Estimates, from a fitted model

# ML-estimated atomic volume [Å³/atom]; ML-estimated formation enthalpy [eV/atom]; ML-estimated melting point [K]; ML-estimated θ_D [K]; ML-estimated elastic modulus [GPa]
AgPSe = 21.8, -0.14, 927, 190, 44.3
Gd3F2Se2TaO4 = 15.97, -3.30, 1894, 300, 126
LiBCo [Fddd] = 10.63, -0.25, 1347, 550, 147
YH2ClO2 = 11.84, -2.33, 991, 420, 86
Ni2.82Mg0.18Te2MoO10 [P212121] = 12.82, -1.43, 1229, 370, 101
Tb2AgGeI3 = 32.2, -1.13, 1211, 160, 40.1
LiAuI4O12 = 14.92, -0.45, 654, 220, 43.2
Pt2SI2 = 27.1, -0.25, 996, 140, 34.7
K8SnSe6 [Pmn21] = 33.6, -1.24, 1040, 180, 21.2
Ca4Sb2S = 28.5, -1.49, 1744, 300, 71
NaTlTeF6 = 17.11, -2.25, 621, 180, 25.5
Cs6I4Se = 48.4, -1.65, 905, 120, 16.8
Ta2H8C6I8O5 = 20.6, -0.65, 601, 150, 18.6
Mn0.92Rh0.08HS5C5 = 19.27, 0.11, 651, 210, 17.2
Li6Ti2B5O2 [P-1] = 9.72, -1.17, 1631, 770, 177
RuK2TiClO7 = 15.88, -1.73, 948, 280, 46.4